Surrogate-model predictions for real and hypothetical materials:

formula	functional	remark	result
junction between β-Al0.5In0.25Ga1.25O3 and β-Al0.5In0.5GaO3 (substrate: β-AlGaO3(010))	an ML model of a dielectric-dependent hybrid+SOC	this method failed a lab check	conduction band offset E_c(β-Al0.5In0.5GaO3) − E_c(β-Al0.5In0.25Ga1.25O3) -0.38 eV
junction between InAs and In0.5Al0.5As0.5Sb0.5 (substrate: GaSb(001))	ML-HSE06+SOC	this method failed a lab check	conduction band offset E_c(In0.5Al0.5As0.5Sb0.5) − E_c(InAs) 0.89 eV